{"compound": "Sr₄SnO₅ (strontium tin oxide)", "space_group": "I4, no. 79", "method": "ML-r²SCAN+rVV10", "remark": "without LO-TO splitting", "highest phonon wavenumber at q = 0 (without LO–TO splitting) [cm-1]": 437}
{"compound": "Li₂Sb₆WO₁₇", "space_group": "Fd-3m, no. 227", "method": "ML-r²SCANh", "remark": "without LO-TO splitting", "highest phonon wavenumber at q = 0 (without LO–TO splitting) [cm-1]": 848}
{"compound": "Ag2ZrSe3", "space_group": "C2/m", "method": "ML-DFT (r2SCAN)", "remark": "without LO-TO splitting", "highest phonon wavenumber at q = 0 (without LO–TO splitting) [cm-1]": 233}
{"compound": "BaY₂Te₄ (barium yttrium telluride)", "space_group": "P4/nbm, no. 125", "method": "ML-r²SCAN+rVV10", "remark": "without LO-TO splitting", "highest phonon wavenumber at q = 0 (without LO–TO splitting) [cm-1]": 188}
{"compound": "Ac4N2Te3", "space_group": "C2/m", "method": "ML-r²SCAN+rVV10", "remark": "without LO-TO splitting", "highest phonon wavenumber at q = 0 (without LO–TO splitting) [cm-1]": 519}
{"compound": "Sr₃Sb₃₆Os₈Rh₄", "space_group": "C2/m, no. 12", "method": "ML-DFT (r2SCAN)", "remark": "without LO-TO splitting", "highest phonon wavenumber at q = 0 (without LO–TO splitting) [cm-1]": 241}
{"compound": "LiAlSi4O10", "space_group": "P2/c", "method": "ML-DFT (r2SCAN)", "remark": "without LO-TO splitting", "highest phonon wavenumber at q = 0 (without LO–TO splitting) [cm-1]": 1266}
{"compound": "NaCoCl₃ (sodium cobalt chloride)", "space_group": "Pnma, no. 62", "method": "ML-r²SCAN+U", "remark": "without LO-TO splitting", "highest phonon wavenumber at q = 0 (without LO–TO splitting) [cm-1]": 291}
{"compound": "Zn₂Ge₃O₈", "space_group": "P-42₁m, no. 113", "method": "ML-DFT (r2SCAN)", "remark": "without LO-TO splitting", "highest phonon wavenumber at q = 0 (without LO–TO splitting) [cm-1]": 787}
{"compound": "NaSrB₅O₉", "space_group": "C2/c, no. 15", "method": "ML-r²SCANh", "remark": "without LO-TO splitting", "highest phonon wavenumber at q = 0 (without LO–TO splitting) [cm-1]": 1527}
{"compound": "bismuth(V) fluoride", "space_group": "I4/m, no. 87", "method": "ML-r²SCAN+rVV10", "remark": "without LO-TO splitting", "highest phonon wavenumber at q = 0 (without LO–TO splitting) [cm-1]": 610}
{"compound": "CaMnPb(PO₄)₃", "space_group": "Cc, no. 9", "method": "ML-r²SCAN+U", "remark": "without LO-TO splitting", "highest phonon wavenumber at q = 0 (without LO–TO splitting) [cm-1]": 1175}